tetragonal Co10Rh11In5 (P4/mmm) / ML-r²SCAN, quasi-harmonic to first order / mean linear thermal expansion at 300 K by r2SCAN: 11.6 10⁻⁶/K
monoclinic C9H3N3 (C2/c) / ML-r²SCAN+rVV10 / formation energy: 0.21 eV/atom
orthorhombic Mo3WHf2S6 (Imm2) / ML-rev-vdW-DF2 / formation energy: -0.93 eV/atom
tetragonal CoNi3Pt4 (I4/mmm) / ML-r2SCAN / shear modulus: 100 GPa